Q: What does ML-r²SCAN give for the manganese arsenide MnAs3 in P4/mmm, No. 123?
A: The shear-wave speed cs is 2.42 km s⁻¹.

Task: estimate the ML-r²SCAN result for the praseodymium nickel rhodium selenide Pr2Ni4Rh3Se13 in Pmmm, No. 47.
Answer: shear-wave speed cs 2.42 km s⁻¹

Q: What does ML-r²SCAN give for Ba6Sr3Pd in R-3m?
A: The shear-wave speed cs is 1.30 km s⁻¹.

Q: What does ML-r²SCAN give for the indium manganese oxide In2MnO in P3m1, No. 156?
A: The shear-wave speed cs is 1.84 km s⁻¹.